Surrogate-model predictions

With surrogate r²SCAN, we obtain for vacancy-mediated Ta diffusion on the Zn sublattice in zinc-blende ZnTe (F-43m) (singly positive) a migration barrier of 1.57 eV.
With ML-predicted r²SCAN, we obtain for vacancy-mediated Te diffusion on the C sublattice in rock-salt titanium carbide (Fm-3m) a migration barrier of 5.53 eV.
Calculations on the Fe_{Si}–Cd_{Si} center in quartz (silica) (P3221) with estimated HSE (remark: shallow levels aren't counted) yield an ε(0/1−) − Ev of 1.98 eV.
With ML-estimated HSE, we obtain for Be on Al's site next to interstitial Ni in wurtzite AlN (P63mc) a pairing energy (neutral pair from neutral constituents, positive = bound) of 2.92 eV.